{"compound": "Al4Y2Sr6O15", "space_group": "C2", "method": "ML-r2SCAN", "static dielectric constant": 17.8}
{"compound": "Pd2CuO4", "space_group": "P2/m", "method": "ML-r2SCAN", "static dielectric constant": 16.5}
{"compound": "AlSr3As3", "space_group": "Cmce", "method": "ML-r2SCAN and r2SCAN+rVV10", "static dielectric constant": 15.7}
{"compound": "TiCaSi2O7", "space_group": "P2/m", "method": "ML-r2SCAN", "static dielectric constant": 14.0}
{"compound": "Zn2GeSiAs4", "space_group": "I-4", "method": "ML-r2SCAN", "static dielectric constant": 13.7}
{"compound": "caesium hexachloroosmate(IV) (Cs2OsCl6)", "space_group": "Fm-3m", "method": "ML-r2SCAN and r2SCAN+rVV10", "static dielectric constant": 5.16}
{"compound": "ScTlI6", "space_group": "R-3", "method": "ML-r2SCAN+U and HSE06", "static dielectric constant": 13.2}
{"compound": "KMoO4H", "space_group": "P212121", "method": "ML-r2SCAN", "static dielectric constant": 6.20}
{"compound": "NaV·2H2O", "space_group": "P-1", "method": "ML-r2SCAN and r2SCAN+rVV10", "static dielectric constant": 6.53}
{"compound": "Zn4O9As2", "space_group": "P-1", "method": "ML-r2SCAN and HSE06", "static dielectric constant": 10.7}
{"compound": "GaZnSiN3", "space_group": "Cc", "method": "ML-r2SCAN", "static dielectric constant": 9.5}
{"compound": "AgAlSiTe4", "space_group": "I-4", "method": "ML-r2SCAN and r2SCAN+rVV10", "static dielectric constant": 10.4}
{"compound": "NaSb4F13", "space_group": "I-4", "method": "ML-r2SCAN", "static dielectric constant": 16.8}
{"compound": "V3Mg2O8", "space_group": "C2/m", "method": "ML-r2SCAN+U and HSE06", "static dielectric constant": 25.4}
{"compound": "Be8SbAs7", "space_group": "F-43m", "method": "ML-r2SCANh", "static dielectric constant": 11.6}
{"compound": "ZrNb3O6", "space_group": "R-3", "method": "ML-r2SCAN", "static dielectric constant": 14.2}
{"compound": "Na2U(PO4)2", "space_group": "P-3", "method": "ML-r2SCAN+U, with HSE06's ε∞", "static dielectric constant": 9.8}
{"compound": "calcium molybdenum oxide (CaMoO4)", "space_group": "C2/m", "method": "ML-HSE06", "static dielectric constant": 6.48}
{"compound": "Ca9As2S6", "space_group": "Pnma", "method": "ML-r2SCAN and r2SCAN+rVV10", "static dielectric constant": 13.5}
{"compound": "AlNaTeO5", "space_group": "P4bm", "method": "ML-r2SCANh", "static dielectric constant": 8.5}
{"compound": "Ag12Hf3Po4Se8", "space_group": "C2/c", "method": "ML-r2SCAN and r2SCAN+rVV10", "static dielectric constant": 15.9}
{"compound": "MgNaSb", "space_group": "I-4", "method": "ML-r2SCAN and r2SCAN+rVV10", "static dielectric constant": 14.2}
{"compound": "CdRaHf2S6", "space_group": "Pmn21", "method": "ML-HSEsol", "static dielectric constant": 43.5}
{"compound": "TiSc2O5", "space_group": "Pnma", "method": "ML-r2SCAN", "static dielectric constant": 27.0}